Surrogate-model predictions

Q: What does ML-predicted r2SCAN+rVV10 give for Mg (0001) (P6_3/mmc) on CaSO4 (001) (Cmcm) (remark: this method failed a lab check: work of separation)?
A: The work of separation is 0.35 J m⁻².

Q: What does ML-predicted r2SCAN+rVV10 give for MnSe (100) (Fm-3m) on Sr2TiO4 (001) (I4/mmm)?
A: The work of separation is 1.27 J m⁻².

Q: What does ML-predicted r2SCAN+rVV10 give for Ag3Sn (100) (Pmmn) on LiZn (110) (Fd-3m)?
A: The work of separation is 1.91 J m⁻².

Q: What does ML-predicted r2SCAN+rVV10 give for Fd-3m LiGa(111) on Fm-3m KCl(100) (remark: this method failed a lab check: work of separation)?
A: The work of separation is 0.28 J m⁻².

Task: estimate the ML-predicted r2SCAN+rVV10 result for Tm (10-10) (P6_3/mmc) on W (100) (Im-3m).
Answer: work of separation 3.91 J m⁻²

Task: estimate the ML-predicted r2SCAN+rVV10 result for Ca(001) on MgAl2O4(001) (spinel structure) (remark: this method failed a lab check: a work of adhesion's change between two substrates).
Answer: work of separation 0.6 J m⁻²

Task: estimate the ML-predicted r2SCAN+rVV10 result for MgPd (100) (Pm-3m) on BaTiF6 (10-10) (R-3m) (remark: this method failed a lab check: work of separation).
Answer: work of separation 0.79 J m⁻²

Task: estimate the ML-predicted r2SCAN+rVV10 result for P63/mmc Cr2AlC(0001) on Pnma YCuS2(100) (remark: this method failed a lab check: work of separation).
Answer: work of separation 2.21 J m⁻²

Task: estimate the ML-predicted r2SCAN+rVV10 result for R-3m Ti5Al2C3(0001) on R-3 MgTiO3(0001) (remark: this method failed a lab check: work of separation).
Answer: work of separation 3.48 J m⁻²

Task: estimate the ML-predicted r2SCAN+rVV10 result for Fm-3m Li2S(111) on R-3m Bi2Te3(0001).
Answer: work of separation 0.31 J m⁻²

Q: What does ML-predicted r2SCAN+rVV10 give for MnPt (001) (P4/mmm) on ZnAl2O4 (100) (Fd-3m) (remark: this method failed a lab check: work of separation)?
A: The work of separation is 2.76 J m⁻².

Q: What does ML-predicted r2SCAN+rVV10 give for Ga2AsP (100) (P-4m2) [zincblende (110)] on Cu2CdSnTe4 (101) (I-42m)?
A: The work of separation is 0.67 J m⁻².

Task: estimate the ML-predicted r2SCAN+rVV10 result for Fm-3m PtIn2(110) on P42/nmc HfO2(100) (remark: this method failed a lab check: work of separation).
Answer: work of separation 0.79 J m⁻²

Q: What does ML-predicted r2SCAN+rVV10 give for Pd (100) (Fm-3m) on Tc (0001) (P6_3/mmc)?
A: The work of separation is 4.63 J m⁻².

Q: What does ML-predicted r2SCAN+rVV10 give for WSi2 (110) (I4/mmm) on NbRu (101) (P4/mmm)?
A: The work of separation is 4.79 J m⁻².

Task: estimate the ML-predicted r2SCAN+rVV10 result for Sb(0001) on ZrSi(111) (FeB structure) (remark: this method has passed no lab check, and failed one on pairs that react).
Answer: work of separation 1.09 J m⁻²